Estimates for ideal, clean interfaces

compound  method  remark  work of separation [J/m²]
ScAl3 (111) on a MgCl2 (0001) substrate  ML-predicted r²SCAN+rVV10  this method failed a lab check: work of separation  0.2
Na2O (111) (antifluorite type)/Ni (111) interface  ML-predicted r²SCAN+rVV10  this method failed a lab check: a work of adhesion's change between two substrates  0.64
Ni(111) on Ti5Si3(10−10) (Mn5Si3 structure)  ML-predicted r²SCAN+rVV10  this method has passed no lab check, and failed one on pairs that react  4.64
Ir2P (110) on an As2Te3 (201) substrate  ML-predicted r²SCAN+rVV10  this method failed a lab check: work of separation  1.57
Cmcm VB(010) on F-43m InAs(100)  ML-predicted r²SCAN+rVV10  this method failed a lab check: work of separation  3.07
Cr5B3 (001) on a Ni2In3 (0001) substrate  ML-predicted r²SCAN+rVV10  -  3.33
AlB2 (10-11) on a TaNi2 (001) substrate  ML-predicted r²SCAN+rVV10  -  3.76
Nb3Ge (110) on a HfMo2 (110) substrate  ML-predicted r²SCAN+rVV10  -  6.1
TiB2 (10-12) on a Pd (111) substrate  ML-predicted r²SCAN+rVV10  -  4.43
RhSi (100) on a ZrNi3 (10-11) substrate  ML-predicted r²SCAN+rVV10  -  3.84
P63/mmc Pr(0001) on Cmc21 Si2N2O(100)  ML-predicted r²SCAN+rVV10  this method failed a lab check: work of separation  3.16
AgMg(110) on MoO2(100) (tugarinovite structure)  ML-predicted r²SCAN+rVV10  this method has passed no lab check, and failed one on pairs that react  1.75
Pm-3m ThRh3(110) on I-43d Sc4C3(110)  ML-predicted r²SCAN+rVV10  this method failed a lab check: work of separation  3.89
ScGe (001) on a Ta2C (10-10) substrate  ML-predicted r²SCAN+rVV10  -  3.54
FeNi (001) on a LaPb3 (111) substrate  ML-predicted r²SCAN+rVV10  -  2.11
Si (100) on a Cu3NbSe4 (100) substrate  ML-predicted r²SCAN+rVV10  -  0.8